Read every value below as a machine-learned estimate of what the stated method would give, not as a calculation or measurement. Some random noise has been added.

Density functional theory with ML-predicted r2SCAN puts the relaxed film-substrate work of separation for Pt3Sn (111)/V-terminated VB2 (0001) with 6.0e14 sulfur atoms per square centimetre between film and substrate (remark: not checked against measurements) at about 1.26 J/m^2.
Property: relaxed film-substrate work of separation; system: Sn (100) deposited over 11.0 atoms/nm² of boron on Pd2Si (10-11) (remark: not checked against measurements); ML-predicted r2SCAN value: 0.8 J/m^2.
Checked the ML-predicted r2SCAN work of separation for the Sn (100)/NbN (001) junction incorporating 5.2e14 aluminum atoms per square centimetre (remark: not checked against measurements) and got 0.9 J/m^2.
We consider Mg (0001) on MoB2 (10-14) with an amount of sulfur equivalent to 1/2 ML between them (remark: not checked against measurements), for which the ML-predicted r2SCAN impurity-modified work of separation is 0.90 J/m^2.
The value we adopt for the ML-predicted r2SCAN+rVV10 film-substrate work of separation (including relaxation, with the impurity remaining on the surface where it is more stable) of the Cr (110)/Y2SiO5 (001) stack with fluorine at a coverage of 0.58 ML between the layers (remark: this method failed a lab check: a work of adhesion's change between two substrates) is 1.23 J/m^2.
The short answer is that the ML-predicted r2SCAN relaxed work of separation (cost per unit area of detaching the film, with the impurity on the more favourable face) for RuB2 (110) covered first with 4.6 atoms/nm² of oxygen and then with Ir (001) (remark: not checked against measurements) is about 1.5 J/m^2.
The ML-predicted r2SCAN number for the relaxed interfacial work of separation of Al (111)/C49-structured TiSi2 (010) with nitrogen at an areal density of 10.4 nm^-2 between film and substrate (remark: not checked against measurements) is 0.8 J/m^2.
The ML-predicted r2SCAN+rVV10 impurity-modified work of separation for In (101) bonded to VSi-terminated V3Si (001) with nitrogen impurities at 1.1e15 cm⁻² in between (remark: this method has passed no lab check, and failed one on pairs that react) is 1.1 J/m^2.
Checked the ML-predicted r2SCAN relaxed work of separation (impurity left on the energetically preferred surface) for Ru (0001) on Pd-terminated PdCoO2 (0001) with 0.86 ML of hydrogen between them (remark: not checked against measurements) and got about 3.0 J/m^2.
For the relaxed adhesion energy (work per area to split the interface, minimized over which surface keeps the impurity) for the Ag (111)/MoB (112) interface with nitrogen at a dose of 5.2e14 cm^-2 (remark: this method has passed no lab check, and failed one on pairs that react), the ML-predicted r2SCAN+rVV10 value is 1.3 J/m^2.
Q: What is the ML-predicted r2SCAN+rVV10 relaxed separation work (lower of the values for leaving the impurity on the film or on the substrate) for the In (101)/Hf-terminated HfB2 (0001) boundary decorated with chlorine at 1/2 monolayer coverage (remark: this method has passed no lab check, and failed one on pairs that react)? A: 1.0 J/m^2.
Within the ML-predicted r2SCAN approximation, the relaxed work of separation (impurity left on the energetically preferred surface) for a film of Ru (0001) on LiAlO2 (100) with zirconium at 0.80 monolayer coverage at the interface (remark: not checked against measurements) takes the value 1.33 J/m^2.
The ML-predicted r2SCAN+rVV10 prediction for the relaxed work of adhesion of MgGa2O4 (001) coated with Ni (111), with 4.3e14 atoms/cm² of boron at the boundary (remark: this method failed a lab check: a work of adhesion's change between two substrates) is 1.88 J/m^2.
For Al (111) on LaB6 (111) with fluorine at 3/4 monolayer coverage where the two meet (remark: not checked against measurements), ML-predicted r2SCAN gives the work of separation (relaxed separated slabs minus the joined interface, per unit area, with the impurity on its preferred side) as 0.29 J/m^2.
Checked the ML-predicted r2SCAN relaxed work of separation (cost per unit area of detaching the film, with the impurity on the more favourable face) for a layer of Co (0001) on a substrate of ZrSiO4 (100) with carbon at 7.6 atoms per nm² sandwiched between them (remark: not checked against measurements) and got 0.64 J/m^2.
The ML-predicted r2SCAN+rVV10 relaxed adhesion energy (work per area to split the interface, minimized over which surface keeps the impurity) for the interface between Sr (001) and LaScO3 (100) containing 12.4 atoms of chromium per square nanometre (remark: this method failed a lab check: a work of adhesion's change between two substrates) is 1.5 J/m^2.
The predicted impurity-modified work of separation for RuAl (110) on VC (001) with magnesium at 0.33 monolayer coverage between them (remark: not checked against measurements), using ML-predicted r2SCAN, is 1.1 J/m^2.
Density functional theory with ML-predicted r2SCAN+rVV10 puts the work of adhesion (energy per area to part the interface into relaxed surfaces, leaving the impurity where the energy is lower) for the interface between Ga (010) and Ta-terminated tungsten carbide-structured TaN (10-11) containing 4.4e14 chlorine atoms per square centimetre (remark: this method has passed no lab check, and failed one on pairs that react) at about 1.45 J/m^2.
